Formula & Method & Remark & n-type Schottky barrier [eV] \\
\hline
Sc(10$\bar{1}$0)/single-layer PtTe$_2$ junction & ML-r2SCAN+rVV10 with HSE06 band edges & this method failed a lab check & 1.3 \\
IrTe$_2$/single-layer WS$_2$ junction & ML-r2SCAN+rVV10 with HSE06 band edges & this method failed a lab check & 1.1 \\
monolayer MoSi2N4 on Al(110) & ML-r2SCAN+rVV10 with HSE06 band edges & this method failed a lab check & 0.2 \\
Mg(0001)/single-layer PdS$_2$ junction & ML-r2SCAN+rVV10 with HSE06 band edges & this method failed a lab check & 0.7 \\
Tl(10$\bar{1}$0)/single-layer WSSe (Se side down) junction & ML-r2SCAN+rVV10 with HSE06 band edges & this method failed a lab check & 0.6 \\
NbC(100)/single-layer SnS junction & ML-r2SCAN+rVV10 with HSE06 band edges & this method failed a lab check & 0.6 \\
Os(10$\bar{1}$0)/single-layer BiOBr junction & ML-r2SCAN+rVV10 with HSE06 band edges & this method failed a lab check & -0.4 \\
monolayer ZrSe3 on Bi(0001) & ML-r2SCAN+rVV10 with HSE06 band edges & this method failed a lab check & 0.4 \\
Tl(10$\bar{1}$0)/single-layer phosphorene junction & ML-r2SCAN+rVV10 with HSE06 band edges & this method failed a lab check & 0.3 \\
As(01$\bar{1}$2)/single-layer SnO junction & ML-r2SCAN+rVV10 with HSE06 band edges & this method failed a lab check & 2.1 \\
TiN(110)/single-layer SnS$_2$ junction & ML-r2SCAN+rVV10 with HSE06 band edges & this method failed a lab check & 0.4 \\
monolayer WSi2N4 on Td-MoTe2 & ML-r2SCAN+rVV10 with HSE06 band edges & this method failed a lab check & 1.7 \\
Ti(10$\bar{1}$1)/single-layer HfS$_2$ junction & ML-r2SCAN+rVV10 with HSE06 band edges & this method failed a lab check & 0.5 \\
monolayer WS2 on ZrTe2 & ML-r2SCAN+rVV10 with HSE06 band edges & this method failed a lab check & 1.2 \\
Mo(111)/single-layer MoTe$_2$ junction & ML-r2SCAN+rVV10 with HSE06 band edges & this method failed a lab check & 0.6 \\
Pt$_3$Sn(111)/single-layer PtS$_2$ junction & ML-r2SCAN+rVV10 with HSE06 band edges & this method failed a lab check & 1.0 \\
monolayer MoTe2 on Ta2Se & ML-r2SCAN+rVV10 with HSE06 band edges & this method failed a lab check & 0.3 \\
Zn(0001)/single-layer ZrSe$_2$ junction & ML-r2SCAN+rVV10 with HSE06 band edges & this method failed a lab check & 0.2 \\
TaC(100)/single-layer WSi$_2$N$_4$ junction & ML-r2SCAN+rVV10 with HSE06 band edges & this method failed a lab check & 0.4 \\
In(101)/single-layer HfSe$_2$ junction & ML-r2SCAN+rVV10 with HSE06 band edges & this method failed a lab check & 0.2 \\
W(110)/single-layer PdSe$_2$ junction & ML-r2SCAN+rVV10 with HSE06 band edges & this method failed a lab check & 1.1 \\
Pt(111)/single-layer MoSi$_2$N$_4$ junction & ML-r2SCAN+rVV10 with HSE06 band edges & this method failed a lab check & 1.4 \\
monolayer MoSi2N4 on TaN(110) & ML-r2SCAN+rVV10 with HSE06 band edges & this method failed a lab check & 0.0 \\
monolayer SnSe2 on TiN(100) & ML-r2SCAN+rVV10 with HSE06 band edges & this method failed a lab check & 0.0 \\